{"formula": "BaGa₂(As₂Se₇)₂", "sg": "P-1", "xc": "ML-r2SCAN+U", "widest gap in the phonon density of states [cm⁻¹]": 35}
{"formula": "Li₂(VO₄)Cl", "sg": "Pbcm", "xc": "ML-r²SCAN", "widest gap in the phonon density of states [cm⁻¹]": 297}
{"formula": "Pd2TiAg", "sg": "Fm-3m", "xc": "ML-r²SCAN", "widest gap in the phonon density of states [cm⁻¹]": 6}
{"formula": "Sc₂Ir₂O₇", "sg": "Cmmm", "xc": "ML-r²SCAN", "widest gap in the phonon density of states [cm⁻¹]": 9}